Within ML-DFT-HSE06, the point defect V_O in Hg8H18C16N3Cl3O6 (P2_12_12_1) (remark: further charges may be stable) is found to have a (0/+) defect level above the top of the valence band of 1.11 eV. In on Cd's site in CsK2CdH5 (I4/mcm) was studied in ML-r2SCAN with HSE06 band edges (remark: further charges may be stable), where its (0/+) defect level above the top of the valence band equals 3.03 eV. Within ML-DFT-HSE06, the point defect Al_Ga in Li2InGaS4 (I-4) (remark: further charges may be stable) is found to have a (0/+) defect level above the top of the valence band of 0.11 eV. Within ML-DFT-HSE06, the point defect W_La in La6WO12 (R-3) (remark: further charges may be stable) is found to have a (0/+) defect level above the top of the valence band of 3.78 eV. The point defect Cl_i in C14H12BClN2O2 (C2/m) was studied in ML-r2SCAN with HSE06 band edges (remark: further charges may be stable), where its (0/+) defect level above the top of the valence band equals 1.16 eV. The point defect Mg_i in MgCa3O4 (P-43m) was studied in ML-r2SCAN with HSE06 band edges (remark: further charges may be stable), where its (0/+) defect level above the top of the valence band equals 4.75 eV. The point defect Co_N in LiSr2CoN2 (P4_2/mnm) was studied in ML-r2SCAN with HSE06 band edges (remark: further charges may be stable), where its (0/+) defect level above the top of the valence band equals 0.77 eV. The point defect Te_I in rhenium triiodide (ReI3) (P2_1/m) was studied in ML-r2SCAN+rVV10 with HSE06 band edges (remark: further charges may be stable), where its (0/+) defect level above the top of the valence band equals 0.14 eV. Within ML-r2SCAN with HSE06 band edges, the point defect F_O in Ba3Sr9Ti2Te6O28 (Imm2) (remark: further charges may be stable) is found to have a (0/+) defect level above the top of the valence band of 2.27 eV. N on O's site in SnGeO4 (I41md) was studied in ML-r2SCAN with HSE06 band edges (remark: further charges may be stable), where its (0/+) defect level above the top of the valence band equals 0.21 eV. Co on Mg's site in Mg2Cd2Te3Se (C2) was studied in ML-r2SCAN+rVV10 with HSE06 band edges (remark: further charges may be stable), where its (0/+) defect level above the top of the valence band equals 0.05 eV. Within ML-r2SCAN with HSE06 band edges, the point defect P_i in InGa7P8 (F-43m) (remark: further charges may be stable) is found to have a (0/+) defect level above the top of the valence band of 0.82 eV. S on P's site in CsPaP2 (R-3m) was studied in ML-r2SCAN with HSE06 band edges (remark: further charges may be stable), where its (0/+) defect level above the top of the valence band equals 1.60 eV. Within ML-DD-RSH-CAM, interstitial Cu in Sm3CuGeS7 (P63) (remark: further charges may be stable; 4f levels left out) is found to have a (0/+) defect level above the top of the valence band of 2.81 eV. The point defect Y_i in yttrium tantalate (YTaO4) (Iba2) was studied in ML-DFT-HSE06 (remark: further charges may be stable), where its (0/+) defect level above the top of the valence band equals 4.64 eV. Within ML-DFT-HSE06, the point defect S_P in phosphorus (P) (Cmce) (remark: further charges may be stable) is found to have a (0/+) defect level above the top of the valence band of 0.08 eV. Within ML-DFT-HSE06, the point defect Sn_Ga in Ga7AlP8 (F-43m) (remark: further charges may be stable) is found to have a (0/+) defect level above the top of the valence band of 2.20 eV. Within ML-r2SCAN with HSE06 band edges, vanadium on the magnesium site in Mg2PN3 (Cmc2_1) (remark: further charges may be stable) is found to have a (0/+) defect level above the top of the valence band of 2.56 eV. The point defect V_Fe in BaMg2FeS4 (P3_121) was studied in ML-r2SCAN with HSE06 band edges (remark: further charges may be stable), where its (0/+) defect level above the top of the valence band equals 0.53 eV. Within ML-DFT-HSE06, the point defect H_i in triclinic silver dimolybdate (remark: further charges may be stable) is found to have a (0/+) defect level above the top of the valence band of 2.24 eV. The point defect H_i in cadmium telluromolybdate (CdMoTeO6) (P-42_1m) was studied in ML-DFT-HSE06 (remark: further charges may be stable), where its (0/+) defect level above the top of the valence band equals 3.00 eV. Interstitial H in Sr2CaWO6 (P21/c) was studied in ML-r2SCAN with HSE06 band edges (remark: further charges may be stable), where its (0/+) defect level above the top of the valence band equals 3.87 eV. Within ML-r2SCAN with HSE06 band edges, the point defect Te_O in lithium tantalate (LiTaO3) (Pnna) (remark: further charges may be stable) is found to have a (0/+) defect level above the top of the valence band of 2.82 eV. Within ML-r2SCAN+rVV10 with HSE06 band edges, interstitial H in As2O5 (C2/m) (remark: further charges may be stable) is found to have a (0/+) defect level above the top of the valence band of 3.42 eV. Within ML-DFT-HSE06, the point defect La_Sb in arsenopyrite-type rhodium diantimonide (remark: further charges may be stable) is found to have a (0/+) defect level above the top of the valence band of 0.03 eV. Within ML-r2SCAN with HSE06 band edges, the point defect V_F in Al2Sn(BO3)2F2 (I4_1/amd) (remark: further charges may be stable) is found to have a (0/+) defect level above the top of the valence band of 4.01 eV. Within ML-r2SCAN+rVV10 with HSE06 band edges, the point defect Fe_Ni in LiNiGaSe3 (Cm) (remark: further charges may be stable) is found to have a (0/+) defect level above the top of the valence band of 0.83 eV. The point defect In_Cd in ZnCdO2 (P3m1) was studied in ML-DD-RSH-CAM (remark: further charges may be stable), where its (0/+) defect level above the top of the valence band equals 2.49 eV. The point defect Al_Mg in magnesium tungstate (MgWO4) (P2/c) was studied in ML-DFT-HSE06 (remark: further charges may be stable), where its (0/+) defect level above the top of the valence band equals 4.14 eV. Cu on Hg's site in HgCdSe2 (P-4m2) was studied in ML-DFT-HSE06 (remark: further charges may be stable), where its (0/+) defect level above the top of the valence band equals 0.02 eV. Interstitial Rb in Cs3Rb2AtO6 (C2/m) was studied in ML-DD-RSH-CAM (remark: further charges may be stable), where its (0/+) defect level above the top of the valence band equals 3.95 eV. Within ML-r2SCAN+rVV10 with HSE06 band edges, the point defect Li_Ra in Li3RaP2 (C2/m) (remark: further charges may be stable) is found to have a (0/+) defect level above the top of the valence band of 0.07 eV.